Estimates from a network trained on simulations (not simulated directly):

ML-r²SCAN run on Fe2RhHf4 (P2/m) finished: longitudinal sound velocity = 4.3 km s⁻¹
ML-r²SCAN run on Ba12Hf2Zr6HgAu3 (Pm) finished: longitudinal sound velocity = 2.5 km s⁻¹
ML-r²SCAN run on Sr5Ca3In9Ga9 (Cmcm) finished: longitudinal sound velocity = 3.9 km s⁻¹
ML-r²SCAN run on Ca4Zn6Fe3Bi2Au3 (Fmmm) finished: longitudinal sound velocity = 3.5 km s⁻¹
ML-r²SCAN run on Nb5Mo4Mn (P4/mmm) finished: longitudinal sound velocity = 5.7 km s⁻¹
ML-r²SCAN run on Mn9Ni16Pt6Rh6 (C2/m) finished: longitudinal sound velocity = 5.3 km s⁻¹
ML-r²SCAN run on Sr2Mg4Al3Ni2Sn17 (Cm) finished: longitudinal sound velocity = 3.6 km s⁻¹
ML-r²SCAN run on Ga10RuAu5 (P-62m) finished: longitudinal sound velocity = 3.6 km s⁻¹
ML-r²SCAN run on Ba3SrNb (Pm-3m) finished: longitudinal sound velocity = 2.6 km s⁻¹
ML-r²SCAN run on Sc4Ru2PdSn (R-3m) finished: longitudinal sound velocity = 5.1 km s⁻¹
ML-r²SCAN run on Pr9Ga4 (I4/m) finished: longitudinal sound velocity = 3.3 km s⁻¹
ML-r²SCAN run on Ta3Fe5 (Cmmm) finished: longitudinal sound velocity = 4.9 km s⁻¹
ML-r²SCAN run on Ni4CuCrSn2 (P-6m2) finished: longitudinal sound velocity = 5.0 km s⁻¹
ML-r²SCAN run on HfFeCoP2 (I-4m2) finished: longitudinal sound velocity = 6.2 km s⁻¹
ML-r²SCAN run on Ca2Au3Si (Pmm2) finished: longitudinal sound velocity = 3.5 km s⁻¹
ML-r²SCAN run on Rh2TaCr (I4/mmm) finished: longitudinal sound velocity = 5.3 km s⁻¹
ML-r²SCAN run on PdPt2Sn4 (Pma2) finished: longitudinal sound velocity = 3.9 km s⁻¹
ML-r²SCAN run on VNi5Rh6 (Immm) finished: longitudinal sound velocity = 6.0 km s⁻¹
ML-r²SCAN+rVV10 run on Sr3Y3CdS8 (R-3m) finished: longitudinal sound velocity = 5.3 km s⁻¹
ML-r²SCAN run on NbVMnCu9 (R3m) finished: longitudinal sound velocity = 5.2 km s⁻¹
ML-r²SCAN+U run on TlMnSnF7 (Cmcm) finished: longitudinal sound velocity = 3.7 km s⁻¹
ML-r²SCAN run on CaYTi4Bi5O18 (C2/m) finished: longitudinal sound velocity = 4.9 km s⁻¹
ML-r²SCAN run on Ho2Al (P63/mmc) finished: longitudinal sound velocity = 3.7 km s⁻¹
ML-r²SCAN run on Sc3In2 (R-3m) finished: longitudinal sound velocity = 4.8 km s⁻¹